Values estimated by a neural network for known or invented materials (not simulated directly):

Formula, Space group, Method, Plasmonic figure of merit −ε′/ε″ at 633 nm
Sr₂IrZn₆, #164, ML-DFT-r2SCAN, 0.49